Surrogate-model predictions

{"formula": "molybdenum phosphide (10-10) on an Ag2SiS3(001) substrate", "xc": "estimated r2SCAN+rVV10", "remark": "this method failed a lab check: work of separation", "work of separation [J/m²]": 0.7}
{"formula": "Zn2PN3(100) on a sodium antimonide (10-10) substrate", "xc": "estimated r2SCAN+rVV10", "work of separation [J/m²]": 0.7}
{"formula": "F-43m GaN(100) on P4/nmm LaOCl(001)", "xc": "estimated r2SCAN+rVV10", "work of separation [J/m²]": 0.3}
{"formula": "Fm-3m Co2MnSn(111) on I4/mmm SrO2(001)", "xc": "estimated r2SCAN+rVV10", "remark": "this method failed a lab check: work of separation", "work of separation [J/m²]": 3.2}
{"formula": "cuprous oxide (110) on a calcium selenide (100) substrate", "xc": "estimated r2SCAN+rVV10", "work of separation [J/m²]": 1.2}
{"formula": "CuMnAs(001) on an indium(110) substrate", "xc": "estimated r2SCAN+rVV10", "work of separation [J/m²]": 2.1}
{"formula": "B-terminated rhenium diboride-type rhenium diboride (0001)–rhodium(001) interface", "xc": "estimated r2SCAN+rVV10", "remark": "this method has passed no lab check, and failed one on pairs that react", "work of separation [J/m²]": 4.6}
{"formula": "calcite-type magnesium carbonate (10−14)–indium(101) interface", "xc": "estimated r2SCAN+rVV10", "remark": "this method failed a lab check: a work of adhesion's change between two substrates", "work of separation [J/m²]": 0.3}
{"formula": "Pm-3m AuZn(111) on Fm-3m NaF(100)", "xc": "estimated r2SCAN+rVV10", "remark": "this method failed a lab check: work of separation", "work of separation [J/m²]": 0.5}
{"formula": "titanium monosilicide (210) on a tantalum hemicarbide (10-10) substrate", "xc": "estimated r2SCAN+rVV10", "work of separation [J/m²]": 4.9}
{"formula": "LuIr2(100) on a bismuth ruthenate (100) substrate", "xc": "estimated r2SCAN+rVV10", "work of separation [J/m²]": 4.5}
{"formula": "MgBe2N2(0001) on a thallium iodide (010) substrate", "xc": "estimated r2SCAN+rVV10", "work of separation [J/m²]": 0.3}
{"formula": "TaNi3(001) on an yttrium tetraboride (110) substrate", "xc": "estimated r2SCAN+rVV10", "work of separation [J/m²]": 4}
{"formula": "Fm-3m Fe3Si(110) on Cmce Ga(001)", "xc": "estimated r2SCAN+rVV10", "work of separation [J/m²]": 2.5}
{"formula": "cobalt monogermanide (100) on a molybdenum diboride (01-12) substrate", "xc": "estimated r2SCAN+rVV10", "work of separation [J/m²]": 3.7}
{"formula": "chromium monoboride (010) on a nickel monoboride (010) substrate", "xc": "estimated r2SCAN+rVV10", "work of separation [J/m²]": 5.8}
{"formula": "tantalum disulfide (0001) on a calcium sulfide (100) substrate", "xc": "estimated r2SCAN+rVV10", "remark": "this method failed a lab check: work of separation", "work of separation [J/m²]": 0.4}
{"formula": "PrHg(110) on a sodium selenide (110) substrate", "xc": "estimated r2SCAN+rVV10", "remark": "this method failed a lab check: work of separation", "work of separation [J/m²]": 0.8}
{"formula": "P63/mmc CaIn2P2(0001) on P4/n SrBr2(100)", "xc": "estimated r2SCAN+rVV10", "work of separation [J/m²]": 0.8}
{"formula": "copper(100) on a RbTmO2(0001) substrate", "xc": "estimated r2SCAN+rVV10", "remark": "this method failed a lab check: work of separation", "work of separation [J/m²]": 0.4}
{"formula": "calcium chloride (100) on a tin dioxide (110) substrate", "xc": "estimated r2SCAN+rVV10", "work of separation [J/m²]": 1.2}
{"formula": "vanadium phosphide (10-10) on a silicon carbide (111)B (F-43m) substrate", "xc": "estimated r2SCAN+rVV10", "remark": "this method failed a lab check: work of separation", "work of separation [J/m²]": 2.4}
{"formula": "P21/m Ta2Se3(10-1) on P4/nmm LaOF(100)", "xc": "estimated r2SCAN+rVV10", "remark": "this method failed a lab check: work of separation", "work of separation [J/m²]": 0.5}
{"formula": "β-Co(110) on a potassium bromate (11-20) substrate", "xc": "estimated r2SCAN+rVV10", "remark": "this method failed a lab check: work of separation", "work of separation [J/m²]": 3.1}
{"formula": "PrMg2(110) on an yttrium dihydride (110) substrate", "xc": "estimated r2SCAN+rVV10", "work of separation [J/m²]": 1.7}
{"formula": "MgSe2(110) on a zinc-blende boron nitride (110) substrate", "xc": "estimated r2SCAN+rVV10", "work of separation [J/m²]": 0.6}
{"formula": "Sc-terminated aluminium diboride-type scandium diboride (11−21)–barium(110) interface", "xc": "estimated r2SCAN+rVV10", "remark": "this method has passed no lab check, and failed one on pairs that react", "work of separation [J/m²]": 1.1}
{"formula": "nickel(111) on a magnesium telluride (10-10) substrate", "xc": "estimated r2SCAN+rVV10", "remark": "this method failed a lab check: work of separation", "work of separation [J/m²]": 1.3}
{"formula": "Pm-3m LaB6(111) on P63/mmc Nb2GaC(0001)", "xc": "estimated r2SCAN+rVV10", "work of separation [J/m²]": 3.3}
{"formula": "Ca(111) on B-ended MoB2(0001) (rhombohedral MoB2 structure)", "xc": "estimated r2SCAN+rVV10", "remark": "this method has passed no lab check, and failed one on pairs that react", "work of separation [J/m²]": 3.3}
{"formula": "P-3m1 PtTe2(0001) on I-42d CuInSe2(110)", "xc": "estimated r2SCAN+rVV10", "remark": "this method failed a lab check: work of separation", "work of separation [J/m²]": 0.3}
{"formula": "Sc5Ge3(10-11) on a SrMg2Sb2(0001) substrate", "xc": "estimated r2SCAN+rVV10", "remark": "this method failed a lab check: work of separation", "work of separation [J/m²]": 1.3}